ML-r²SCAN predicts that Th3TiAlSi4 (Pmmm) has a resistivity ρ at 300 K of 48 μΩ cm.
ML-r²SCAN gives Sc7Zn5Si7Ni7Ag2 (R3m) a resistivity ρ at 300 K of 41.1 μΩ cm.
ML-PBEsol + spin-orbit coupling predicts that Ba6La2Sc2Pt6Au7 (Immm) has a resistivity ρ at 300 K of 55 μΩ cm.
ML-r²SCAN gives Pt2CoAl (P4/mmm) a resistivity ρ at 300 K of 11.3 μΩ cm.
ML-r²SCAN predicts that ScCr5O5 (P2/m) has a resistivity ρ at 300 K of 62 μΩ cm.
ML-PBEsol gives Ca2PrIn12Ga16Ni (P4/mmm) a resistivity ρ at 300 K of 35.0 μΩ cm.
ML-r²SCAN predicts that Ti3Cu2Zn (Amm2) has a resistivity ρ at 300 K of 72 μΩ cm.
ML-PBEsol + spin-orbit coupling predicts that Y3PtCu2Al3 (P-62m) has a resistivity ρ at 300 K of 40.0 μΩ cm.
ML-r²SCAN predicts that Si28Rh2SeS (P3m1) has a resistivity ρ at 300 K of 61 μΩ cm.
ML-PBEsol + spin-orbit coupling gives Cu4Sn2Te6AuSe (P6_3/mmc) a resistivity ρ at 300 K of 76 μΩ cm.
ML-r²SCAN gives SrCuZn4 (P-6m2) a resistivity ρ at 300 K of 18.2 μΩ cm.
ML-r²SCAN gives La2CuAg3 (P3m1) a resistivity ρ at 300 K of 45.3 μΩ cm.